Values estimated by a neural network:

[ML-r2SCAN+rVV10 with HSE06 band edges] C6H20N2S6 (P2/c), H vacancy (remark: further charges may be stable): transition level above valence band (+1/0) = 0.82 eV
[ML-DD-RSH-CAM] TiO2 (titanium dioxide) (Pbca, #61), O-site vacancy (remark: further charges may be stable): transition level above valence band (+1/0) = 4.48 eV
[ML-r2SCAN meta-GGA] Ni2FeTi3 (100) (P4/mmm, #123): surface energy = 2.36 J/m2
[an ML model of the study of a defect (r2SCAN, against HSE06's band edges, with one trapped carrier's self-interaction removed)] Ti4SrBa3O12 (I4mm, #107), Al incorporated on the Ti sublattice (remark: further charges may be stable): defect's formation energy in mid-gap, under the growth that favours it = 0.12 eV
[ML-r2SCAN+rVV10 with HSE06 band edges] I-4 Ni3P(110)/C2/m AlNbO4(001) (remark: this method failed a lab check): electron barrier = 0.97 eV
[ML-r2SCAN+rVV10] Pm-3m SmRh(110)/Pm-3m SrTiO3(110) interface (remark: this method failed a lab check): work of separation = 1.98 J/m²
[ML-r2SCAN meta-GGA] amorphous SiO2/HfO2 with an oxide layer of 75% W and 25% B (remark: a learned potential made the glass; this method failed a lab check; the HfO2 is largely crystalline): threshold shift = -0.209 V
[ML-r2SCAN+rVV10] F-43m ZnTe(111)B on Fm-3m Na2O(111) (remark: this method failed a lab check): work of separation = 0.90 J/m²